Output of a DFT surrogate for possibly hypothetical materials (not simulated directly).

Calculations on amorphous Ho0.6Zr0.4O1.7 on monolayer MoS2 with ML-r2SCAN with hybrid band edges (remark: a learned potential made the glass; this method failed a lab check; 4f levels left out) yield a conduction band offset (barrier for electrons) of 3.07 eV.

Calculations on amorphous Dy0.6Al0.4O0.91N0.39 on 4H-SiC with ML-r2SCAN with hybrid band edges (remark: a learned potential made the glass; this method failed a lab check; 4f levels left out) yield a conduction band offset (barrier for electrons) of 0.15 eV.

With ML-r2SCAN with hybrid band edges, we obtain for amorphous Ba0.6Ti0.4O1.4 on 4H-SiC (remark: a learned potential made the glass; this method failed a lab check) a conduction band offset (barrier for electrons) of 0.32 eV.

With ML-r2SCAN with hybrid band edges, we obtain for amorphous Ga0.8Hf0.2O1.6 on monolayer WSe2 (remark: a learned potential made the glass; this method failed a lab check) a conduction band offset (barrier for electrons) of -0.14 eV.

Calculations on the interface between amorphous Ge0.6Sr0.4O1.6 and 4H-SiC with ML-r2SCAN with hybrid band edges (remark: a learned potential made the glass; this method failed a lab check) yield a conduction band offset (barrier for electrons) of 0.09 eV.

With ML-r2SCAN with hybrid band edges, we obtain for the interface between amorphous N0.8Al0.2O1.5 and GaN (remark: a learned potential made the glass; this method failed a lab check) a conduction band offset (barrier for electrons) of 2.74 eV.

With ML-r2SCAN with hybrid band edges, we obtain for amorphous Hf0.5B0.5O1.45N0.36 on GaN (remark: a learned potential made the glass; this method failed a lab check) a conduction band offset (barrier for electrons) of 2.34 eV.

With ML-r2SCAN with hybrid band edges, we obtain for the interface between amorphous Zr0.6Ga0.4O1.8 and GaN (remark: a learned potential made the glass; this method failed a lab check) a conduction band offset (barrier for electrons) of 1.40 eV.

Calculations on the interface between amorphous YO1.09N0.27 and InSb with ML-r2SCAN with hybrid band edges (remark: a learned potential made the glass; this method failed a lab check) yield a conduction band offset (barrier for electrons) of 2.48 eV.

Calculations on the interface between amorphous Hf0.6Zr0.4O2 and 1L WS2 with ML-r2SCAN with hybrid band edges, after melting in r2SCAN (remark: this method failed a lab check) yield a conduction band offset (barrier for electrons) of 1.68 eV.

With ML-r2SCAN with hybrid band edges, we obtain for amorphous Zr0.6Al0.4O1.8 on AlGaAs2 (remark: a learned potential made the glass; this method failed a lab check) a conduction band offset (barrier for electrons) of 1.12 eV.

With ML-r2SCAN with hybrid band edges, we obtain for the interface between amorphous GeO2 and InAs (remark: a learned potential made the glass; this method failed a lab check) a conduction band offset (barrier for electrons) of 2.25 eV.

Calculations on amorphous Si0.6Zn0.4O1.6 on InAlAs2 with ML-r2SCAN with hybrid band edges (remark: a learned potential made the glass; this method failed a lab check) yield a conduction band offset (barrier for electrons) of 1.55 eV.

Calculations on the interface between amorphous La0.8Ta0.2O1.7 and 1L MoS2 with ML-r2SCAN with hybrid band edges (remark: a learned potential made the glass; this method failed a lab check) yield a conduction band offset (barrier for electrons) of 3.62 eV.

Calculations on the interface between amorphous Zr0.9Nb0.1O1.49N0.37 and 1L MoS2 with ML-r2SCAN with hybrid band edges (remark: a learned potential made the glass; this method failed a lab check) yield a conduction band offset (barrier for electrons) of 1.34 eV.

With ML-r2SCAN with hybrid band edges, we obtain for the interface between amorphous Hf0.6Tm0.4O1.8 and GaN (remark: a learned potential made the glass; this method failed a lab check; 4f levels left out) a conduction band offset (barrier for electrons) of 1.78 eV.

With ML-r2SCAN with hybrid band edges, we obtain for the interface between amorphous Si0.6Pr0.4O1.8 and 4H-SiC (remark: a learned potential made the glass; this method failed a lab check; 4f levels left out) a conduction band offset (barrier for electrons) of 1.91 eV.

With ML-r2SCAN with hybrid band edges, we obtain for the interface between amorphous Hf2P2O9 and GaN (remark: a learned potential made the glass; this method failed a lab check) a conduction band offset (barrier for electrons) of 3.41 eV.

With ML-r2SCAN with hybrid band edges, we obtain for the interface between amorphous P0.9Al0.1O1.75N0.44 and GaN (remark: a learned potential made the glass; this method failed a lab check) a conduction band offset (barrier for electrons) of 4.38 eV.

With ML-r2SCAN with hybrid band edges, we obtain for the interface between amorphous SiO1.22P0.52 and 4H-SiC (remark: a learned potential made the glass; this method failed a lab check) a conduction band offset (barrier for electrons) of 2.54 eV.

Calculations on the interface between amorphous In0.9Zr0.1O1.55 and 1L WS2 with ML-r2SCAN with hybrid band edges (remark: a learned potential made the glass; this method failed a lab check) yield a conduction band offset (barrier for electrons) of -0.98 eV.

Calculations on the interface between amorphous Hf0.9Al0.1O1.19N0.51 and Si with ML-r2SCAN with hybrid band edges (remark: a learned potential made the glass; this method failed a lab check) yield a conduction band offset (barrier for electrons) of 1.02 eV.

With ML-r2SCAN with hybrid band edges, we obtain for the interface between amorphous BLaO3 and GaN (remark: a learned potential made the glass; this method failed a lab check) a conduction band offset (barrier for electrons) of 2.64 eV.

Calculations on amorphous In0.7Y0.3O1.5 on 4H-SiC with ML-r2SCAN with hybrid band edges (remark: a learned potential made the glass; this method failed a lab check) yield a conduction band offset (barrier for electrons) of -1.85 eV.